Source of all values: a machine-learned model estimating the named method's output, not calculations or measurements. Some random noise has been added.

Evaluating the pairwise binding energy for the nearest-neighbour configuration of C on the O sublattice and an interstitial Ag atom in θ-Al2O3 (remark: all defects neutral) with ML-estimated HSE06 gives about 3.6 eV.
The ML-estimated r2SCAN result for the interfacial segregation energy of interstitial Zn located at the Si(001)/amorphous SiO2 boundary (remark: an idealized interface; a learned potential made the glass) is about -0.8 eV.
Estimated binding energy (energy released when two neutral defects form a neutral pair) for one F atom in an interstitial position adjacent to the Mn interstitial in SiGe, ordered as zinc blende (the real alloy is random) (ML-estimated HSE06): 0.34 eV.
The value we adopt for the ML-estimated HSE06 sequential binding energy (energy with which the preformed neutral cluster holds one further neutral interstitial) of interstitial Mn bound to a complex of one vacancy and four Se on adjoining lattice sites in Si (Fd-3m) is 0.5 eV.
If ML-estimated r2SCAN+rVV10 is used for the interface between Sn(100) and W-ended WC(0001) (tungsten carbide structure) containing 10.8 atoms/nm² of C (remark: this method has passed no lab check, and failed one on pairs that react), the resulting relaxed work of adhesion is 1.9 J/m².
The value we adopt for the ML-estimated HSE06 total neutral-cluster binding energy of a cluster of one As and three N substituted next to a vacancy in silicon is 9.3 eV.
